# Properties predicted by machine learning

| formula | functional | unrelaxed separation energy per unit area [J m⁻²] |
|---|---|---|
| 1L MoSi2N4/Cr(100) | ML-r2SCAN+rVV10 | 1.27 |
| 1L PtS2/Ag(100) | ML-r2SCAN+rVV10 | 0.91 |
| 1L phosphorene/ZrSiSe | ML-r2SCAN+rVV10 | 0.30 |
| monolayer Sb2Te3 on Pd(100) | ML-r2SCAN+rVV10 | 2.36 |
| 1L α-In2Se3 (octahedral In down)/Bi(01-12) | ML-r2SCAN+rVV10 | 0.38 |
| 1L α-In2Se3 (octahedral In down)/VSe2 | ML-r2SCAN+rVV10 | 0.25 |
| 1L PdSe2/Cu(100) | ML-r2SCAN+rVV10 | 2.01 |
| 1L MoSe2/Hf(0001) | ML-r2SCAN+rVV10 | 2.11 |
| monolayer BiOI on NiSi2(110) | ML-r2SCAN+rVV10 | 0.29 |
| 1L WS2/VN(100) | ML-r2SCAN+rVV10 | 0.57 |
| 1L TiS3/RhTe2 | ML-r2SCAN+rVV10 | 0.33 |
| 1L PdS2/Td-MoTe2 | ML-r2SCAN+rVV10 | 0.28 |
| 1L WSe2/Zn(10-10) | ML-r2SCAN+rVV10 | 0.40 |
| 1L SnO/Al(110) | ML-r2SCAN+rVV10 | 0.63 |
| monolayer arsenene on Ni(111) | ML-r2SCAN+rVV10 | 1.70 |
| 1L WSe2/AuAl2(111) | ML-r2SCAN+rVV10 | 0.49 |
| 1L SnO/Pt(110) | ML-r2SCAN+rVV10 | 2.98 |
| monolayer arsenene on ZrN(100) | ML-r2SCAN+rVV10 | 1.34 |
| monolayer InSe on Ni(100) | ML-r2SCAN+rVV10 | 1.88 |
| monolayer InSe on As(01-12) | ML-r2SCAN+rVV10 | 0.28 |
| 1L α-In2Se3 (tetrahedral In down)/Sb(01-12) | ML-r2SCAN+rVV10 | 0.28 |
| 1L WSSe (Se side down)/graphite | ML-r2SCAN+rVV10 | 0.33 |
| monolayer h-BN on Tl(10-10) | ML-r2SCAN+rVV10 | 0.26 |
| 1L PdS2/Ca2N | ML-r2SCAN+rVV10 | 2.25 |
| 1L GeSe/Ni(110) | ML-r2SCAN+rVV10 | 4.02 |
| 1L SnS/NiAl(110) | ML-r2SCAN+rVV10 | 1.08 |
| 1L HfSe2/RuO2(110) | ML-r2SCAN+rVV10 | 0.32 |
| monolayer WSSe (S side down) on TiS2 | ML-r2SCAN+rVV10 | 0.29 |
| 1L HfS2/Mg(10-10) | ML-r2SCAN+rVV10 | 0.83 |
| 1L phosphorene/Nb2CS2 | ML-r2SCAN+rVV10 | 0.33 |
| 1L GaTe/Ag(111) | ML-r2SCAN+rVV10 | 0.62 |